- NiPd₂Te₂ (space group #11): ML-r2SCAN modulus of elasticity 69 GPa
- SrHgSn₂P₂ (space group #164): ML-r²SCAN+rVV10 modulus of elasticity 50 GPa
- Cs₃CoO₃ (space group #63): ML-r²SCAN+U modulus of elasticity 27.6 GPa
- VWRu₄TaGe (space group #123): ML-r2SCAN modulus of elasticity 289 GPa
- K₄SrCa₃Bi₄N₈ (space group #47): ML-r2SCAN modulus of elasticity 46.7 GPa
- BaSc₂RuGe (space group #129): ML-r2SCAN modulus of elasticity 67 GPa
- Fr₂RaSrBi₂ (space group #115): ML-r²SCAN+rVV10 modulus of elasticity 18.1 GPa
- InCu₃Al₂ (space group #193): ML-r²SCAN+rVV10 modulus of elasticity 146 GPa
- Sc₂HfGeN₂ (space group #12): ML-r2SCAN modulus of elasticity 257 GPa
- Ba3TiRh2O9 (space group P3m1): ML-r²SCAN+U modulus of elasticity 168 GPa
- Ba₃Ni₂Ga₉ (space group #71): ML-r2SCAN modulus of elasticity 76 GPa
- AlVSe₃ (space group #2): ML-r2SCAN modulus of elasticity 46.1 GPa
- ReMnAl (space group #107): ML-r2SCAN modulus of elasticity 299 GPa
- Ba2Sn2Bi5 (space group P4/mmm): ML-r²SCAN+rVV10 modulus of elasticity 28.1 GPa
- Y₃In₂Ga₂P₇ (space group #215): ML-r²SCAN+rVV10 modulus of elasticity 97 GPa
- MgVInRh (space group Fm-3m): ML-r2SCAN modulus of elasticity 128 GPa